Task: estimate the ML-r2SCAN+rVV10 with HSE06 band edges result for a C dopant on a S site (CS) in Bi<sub>4</sub>S<sub>9</sub>Sc<sub>4</sub>Te<sub>3</sub> (P2<sub>1</sub>) (at the defect's most favorable μ limit) (remark: further charges may be stable).
Answer: formation energy with Fermi level in mid gap 3.08 eV

Task: estimate the ML-r2SCAN+rVV10 result for SrSb<sub>2</sub>O<sub>6</sub>(10-12) deposited on Ga<sub>4</sub>GeO<sub>8</sub>(20-1) (remark: this method failed a lab check).
Answer: work of separation 0.90 J/m²

Q: What does an ML model of a dielectric-dependent hybrid + spin-orbit coupling give for the junction between KNbO<sub>3</sub> and LaSc<sub>0.75</sub>Lu<sub>0.25</sub>O<sub>3</sub> grown on Ba<sub>0.5</sub>Ca<sub>0.5</sub>TiO<sub>3</sub>(001) (remark: this method failed a lab check)?
A: The hole barrier from the first layer into the second is -0.42 eV.

Q: What does ML-r2SCAN meta-GGA give for Al<sub>2</sub>GaLuO<sub>6</sub> (Pna2<sub>1</sub>)?
A: The bulk modulus is 193 GPa.

Q: What does ML-r2SCAN meta-GGA give for Y4Ni13Ge4 (Cmmm)?
A: The plasma frequency is 2.58 eV.

Q: What does ML-r2SCAN meta-GGA give for TiCu on top of 4H-SiC(0001)?
A: The interface energy is 1.09 J/m².

Q: What does ML-r2SCAN+rVV10 give for Au<sub>3</sub>Ba<sub>4</sub>Pa<sub>2</sub>S<sub>9</sub>Sc<sub>3</sub>Se<sub>6</sub> (Cmcm) (remark: without LO-TO splitting)?
A: The top optical phonon is 364 cm-1.

Q: What does ML-r2SCAN meta-GGA give for the crystalline LuN/amorphous Al<sub>2</sub>O<sub>3</sub> interface (remark: a learned potential made the glass)?
A: The unrelaxed work of separation is 1.92 J/m².

Task: estimate the ML-r2SCAN meta-GGA result for Ti4Cr7Ge6 (Im-3m).
Answer: mean linear thermal expansion at 300 K 12.5 ppm/K

Task: estimate the ML-r2SCAN meta-GGA result for SrH2P4O12 (P21/c).
Answer: mean electron mass 0.54 m_e

Q: What does ML-r2SCAN meta-GGA give for the LuSn/amorphous HfSiO<sub>4</sub> interface (remark: a learned potential made the glass; this method failed a lab check)?
A: The effective work function is 3.74 eV.

Q: What does ML-r2SCAN+rVV10 give for a Sb(0001) coating on TiSi<sub>2</sub>(010) (C49 type) (remark: this method failed a lab check)?
A: The work of separation is 0.93 J/m².

Task: estimate the ML-r2SCAN+rVV10 result for Pb15SiS48 (P1).
Answer: energy of formation -0.28 eV/atom

Task: estimate the ML model of a learned potential result for amorphous Ge78Sc15La7 oxide.
Answer: density 3.72 g/cm³

Task: estimate the ML-r2SCAN+rVV10 with HSE06 band edges result for BiOF(001) deposited on Rb<sub>3</sub>AuO(100).
Answer: valence offset (film less substrate) -3.17 eV

Q: What does ML-r2SCAN+D3 give for amorphous Si<sub>9</sub>Ge<sub>5</sub>Te<sub>71</sub>Se<sub>15</sub> (remark: a learned potential made the glass)?
A: The formation energy is 0.02 eV/atom.

Task: estimate the ML-r2SCAN+rVV10 with HSE06 band edges result for GeS monolayer contacted by ZrN(100) (remark: this method failed a lab check).
Answer: electron barrier 0.38 eV

Q: What does ML-r2SCAN meta-GGA give for a neutral Ba vacancy (VBa) in BaMgO<sub>4</sub>Si (Pnma) (barium-rich environment)?
A: The defect formation energy is 10.36 eV.

Q: What does ML-r2SCAN meta-GGA give for Ta<sub>13</sub>Zn<sub>3</sub> (Amm2)?
A: The shear modulus is 58 GPa.

Task: estimate the ML-r2SCAN meta-GGA result for the dilute limit of Au doping in Be (Fm-3m).
Answer: heat of solution from its element 0.98 eV

Task: estimate the ML model of the study of a defect (r2SCAN, against HSE06's band edges) result for Co on In's site in AgInSe2 (Pna21) (remark: further charges may be stable).
Answer: defect's formation energy in mid-gap, under the growth that favours it 0.62 eV

Task: estimate the ML-HSE06 + spin-orbit coupling result for GaAs/Al0.75Ga0.25As on InP(110) (remark: this method failed a lab check).
Answer: hole barrier from the first layer into the second 0.41 eV

Task: estimate the ML-r2SCAN meta-GGA result for YRh on top of SiGe(001).
Answer: interface energy -0.25 J/m²

Q: What does ML-r2SCAN meta-GGA give for amorphous B66Si27Sr7 oxide (remark: a learned potential made the glass)?
A: The static dielectric constant is 4.37.